Output of a DFT surrogate (not calculations):

amorphous Mo56Si44 oxide by ML-r2SCAN+rVV10 (remark: a learned potential made the glass) => modulus of elasticity 45.2 GPa
Y12Cu2Te5O5 (space group C2/c) by ML-HSE06+D3 => ΔHf -2.00 eV/atom
K2Pt4GaAl (space group I-4) by ML-r2SCAN => estimated Eg 0.00 eV
tetragonal Ta5Si3(110) on a tetragonal HgCdTe2(100) [zincblende (110)] substrate by ML-r2SCAN+rVV10 with HSE06 band edges (remark: this method failed a lab check) => φBn -0.37 eV
Ca2Ti3O8 (space group C2/m), Co replacing Ti by ML-HSE06 (remark: further charges may be stable) => E(1+/0) - E_VBM 0.62 eV
tetragonal SnO2(110)/hexagonal HfB2(10-11) interface by ML-r2SCAN+rVV10 (remark: this method failed a lab check) => ideal work of separation (W_sep) 2.55 J m-2
La2CuInTe5 (space group Pnma) by ML-r2SCAN => electron effective mass m* 0.54 mₑ
Sr2ZnSn2O7 (space group P-42_1m) by ML-r2SCAN, quasi-harmonic to first order => average linear CTE at 300 K (r2SCAN) 9.5 ppm/K
Ni2Ge/4H-SiC(0001) contact by ML-r2SCAN with HSE06 band edges (remark: this method failed a lab check) => φBn 1.37 eV
BaCu2Ga (space group P63/mmc) by ML-HSE06 => estimated Eg 0.00 eV
Cs2CoSe2 (space group Ibam) by ML-HSE06 => high-frequency dielectric constant 4.11
Zn4Se3S (space group R3m), N replacing Se by ML-r2SCAN with HSE06 band edges (remark: further charges may be stable) => E(0/1-) - E_VBM 0.08 eV